Surrogate-model predictions

According to ML-predicted HSE06 hybrid DFT, a defect pair of a substitutional Ti impurity at the Ge site and a substitutional N impurity at the O site (Ti(Ge)–N(O)) in α-quartz germanium oxide (P3_121) (remark: shallow levels aren't counted) has a (+3/+2) charge transition level above the VBM of 0.69 eV.
At the ML-predicted HSE06 hybrid DFT level, a defect pair of a Co interstitial and a substitutional Te impurity at the O site (Co(i)–Te(O)) in monoclinic hafnium dioxide (remark: shallow levels aren't counted) shows a (+2/+1) charge transition level above the VBM of 2.76 eV.
At the ML-estimated HSE06 hybrid DFT level, a defect pair of a H interstitial and a substitutional Ga impurity at the Si site (H(i)–Ga(Si)) in low quartz (silicon dioxide) (remark: shallow levels aren't counted) shows a (+1/0) charge transition level above the VBM of 0.23 eV.
According to ML-HSE06 hybrid DFT, a defect pair of a substitutional Ti impurity at the Al site and a substitutional Mo impurity at the Al site (Ti(Al)–Mo(Al)) in theta-aluminium oxide (C2/m) (remark: shallow levels aren't counted) has a (+3/+2) charge transition level above the VBM of 1.46 eV.
At the ML-estimated HSE06 hybrid DFT level, La on Zr's site next to P on O's site in monoclinic ZrO2 (P21/c) (remark: shallow levels aren't counted) shows a (+2/+1) charge transition level above the VBM of 2.65 eV.
According to estimated HSE06 hybrid DFT, a defect pair of a substitutional Zn impurity at the Ga site and a substitutional B impurity at the Ga site (Zn(Ga)–B(Ga)) in beta-gallia (C2/m) (remark: shallow levels aren't counted) has a (+2/+1) charge transition level above the VBM of 0.27 eV.
According to surrogate HSE06 hybrid DFT, a defect pair of a substitutional Sr impurity at the B site and a substitutional Ag impurity at the B site (Sr(B)–Ag(B)) in h-boron nitride (remark: shallow levels aren't counted) has a (-1/-2) charge transition level above the VBM of 3.29 eV.
At the surrogate HSE06 hybrid DFT level, a defect pair of a substitutional W impurity at the Ga site and a substitutional Mn impurity at the Ga site (W(Ga)–Mn(Ga)) in wurtzite gallium(III) nitride (P6_3mc) (remark: shallow levels aren't counted) shows a (+3/+2) charge transition level above the VBM of 0.5 eV.
According to ML-estimated HSE06 hybrid DFT, a defect pair of a N interstitial and a H interstitial (N(i)–H(i)) in A-type lanthanum(III) oxide (remark: shallow levels aren't counted) has a (+3/+2) charge transition level above the VBM of 1.7 eV.
At the ML-HSE06 hybrid DFT level, a defect pair of W on a lattice site and Se on a lattice site (W(Si)–Se(Si)) in diamond cubic elemental silicon (Fd-3m) (remark: shallow levels aren't counted) shows a (+1/0) charge transition level above the VBM of 0.97 eV.
At the ML-HSE06 hybrid DFT level, a defect pair of a Fe interstitial and a substitutional Ti impurity at the In site (Fe(i)–Ti(In)) in bixbyite indium sesquioxide (remark: shallow levels aren't counted) shows a (+2/+1) charge transition level above the VBM of 2.15 eV.
At the ML-HSE06 hybrid DFT level, a defect pair of a substitutional Sn impurity at the Al site and a substitutional Cl impurity at the N site (Sn(Al)–Cl(N)) in wurtzite aluminium nitride (remark: shallow levels aren't counted) shows a (+1/0) charge transition level above the VBM of 5.03 eV.